ML-r2SCAN+U predicts that V2Co3Ni11Ru3O25 in C2/c (remark: without LO-TO splitting) has a highest-frequency Γ mode without LO–TO splitting of 706 cm^-1.
ML-r2SCANh gives Ra₇W₄O₁₉ in P4̄m2 (remark: without LO-TO splitting) a highest-frequency Γ mode without LO–TO splitting of 882 cm^-1.
ML-r2SCAN+U gives CdWF₆ in P2₁ (remark: without LO-TO splitting) a highest-frequency Γ mode without LO–TO splitting of 655 cm^-1.
ML-r2SCAN+rVV10 predicts that Sr₂ZnAs₂ in Cmc2₁ (remark: without LO-TO splitting) has a highest-frequency Γ mode without LO–TO splitting of 208 cm^-1.
ML-r²SCAN predicts that Na3VO3S in R3c (remark: without LO-TO splitting) has a highest-frequency Γ mode without LO–TO splitting of 893 cm^-1.
ML-r²SCAN predicts that Sr₄Pb₄Se₇SO₃₂ in P2₁/m (remark: without LO-TO splitting) has a highest-frequency Γ mode without LO–TO splitting of 989 cm^-1.
ML-r2SCAN+U predicts that Ni₂PtF₆ in P4₂/mnm (remark: without LO-TO splitting) has a highest-frequency Γ mode without LO–TO splitting of 541 cm^-1.
ML-r2SCAN+U gives KVO₃ (potassium metavanadate) in Pnma (remark: without LO-TO splitting) a highest-frequency Γ mode without LO–TO splitting of 1008 cm^-1.
ML-r2SCAN+rVV10 predicts that CsIn₂PBr₄O₄ in P1̄ (remark: without LO-TO splitting) has a highest-frequency Γ mode without LO–TO splitting of 1166 cm^-1.
ML-r2SCAN+rVV10 gives La4Am2WO12 in Pmmn (remark: without LO-TO splitting) a highest-frequency Γ mode without LO–TO splitting of 731 cm^-1.
ML-r²SCAN gives BiCuMgS₃ in P2₁/m (remark: without LO-TO splitting) a highest-frequency Γ mode without LO–TO splitting of 310 cm^-1.
ML-r²SCAN gives CdC12N2H10Br2 in Amm2 (remark: without LO-TO splitting) a highest-frequency Γ mode without LO–TO splitting of 3285 cm^-1.
ML-r²SCAN predicts that Na₂BeO₂ (sodium beryllate) in C2/m (remark: without LO-TO splitting) has a highest-frequency Γ mode without LO–TO splitting of 1116 cm^-1.
ML-r²SCAN predicts that CdCaO₂ in Pna2₁ (remark: without LO-TO splitting) has a highest-frequency Γ mode without LO–TO splitting of 521 cm^-1.
ML-r2SCAN+rVV10 predicts that BaSeS in Cccm (remark: without LO-TO splitting) has a highest-frequency Γ mode without LO–TO splitting of 383 cm^-1.
ML-r²SCAN gives BaCaHfTiO₆ in P2₁/m (remark: without LO-TO splitting) a highest-frequency Γ mode without LO–TO splitting of 835 cm^-1.